formula; method; result
NiO (100)/Ca4Al6O13 (100) interface; ML-r2SCAN+rVV10 with HSE06 band edges; band offset VBM(NiO) − VBM(Ca4Al6O13) 1.53 eV
KYS2 (10-14)/NiPS3 (001) interface; ML-r2SCAN+rVV10 with HSE06 band edges; band offset VBM(KYS2) − VBM(NiPS3) 1.28 eV
Sr4As2O (101)/InP (111)A interface, fit 2; ML-r2SCAN+rVV10 with HSE06 band edges; band offset VBM(Sr4As2O) − VBM(InP) 0.25 eV
MoO3 (100)/CuBS2 (103) interface; ML-r2SCAN+rVV10 with HSE06 band edges; band offset VBM(MoO3) − VBM(CuBS2) -2.22 eV
KNiF3 (110)/BaMg2Sb2 (10-11) interface; ML-r2SCAN+rVV10 with HSE06 band edges; band offset VBM(KNiF3) − VBM(BaMg2Sb2) -4.55 eV
P42/nmc HfO2(101) on R-3m LiRhO2(0001); ML-r2SCAN+rVV10 with HSE06 band edges; band offset VBM(HfO2) − VBM(LiRhO2) -3.56 eV
LaNbO4 (110)/KBiS2 (11-20) interface, fit 2; ML-r2SCAN+rVV10 with HSE06 band edges; band offset VBM(LaNbO4) − VBM(KBiS2) -1.68 eV
YF3 (111)/rhombohedral LaAlO3 (10-14) interface; ML-r2SCAN+rVV10 with HSE06 band edges; band offset VBM(YF3) − VBM(LaAlO3) -3.16 eV